# Estimates from a network trained on simulations for materials that may not exist (not simulated directly)

Compound, Symmetry, Theory, Remark, Result
Y2ScCO, "P4/mmm, #123", ML-r2SCAN, -, λ_dip (reflectance) 490 nm
"TaO2(100) (P4_2/mnm) on a ScF3(100) (Pm-3m) substrate, fit 2", -, ML-r2SCAN+rVV10 with HSE06 band edges, this method failed a lab check, Schottky barrier to the valence band 7.2 eV
Nd14Cu2P6S7, "I-42m, #121", ML-r2SCAN, -, ⟨ε2^inter⟩ (800–2500 nm) 16
MoAuIn2, "P4/mmm, #123", ML-r2SCAN, -, interband contribution to ε2 at 0.5 eV 19